Estimated by a model fitted to DFT

Q: What does estimated r²SCAN+rVV10 give for La (001) deposited on corundum-type Al2O3 (01−12) (remark: this method failed a lab check: a work of adhesion's change between two substrates)?
A: The ideal work of separation is 1.46 J/m2.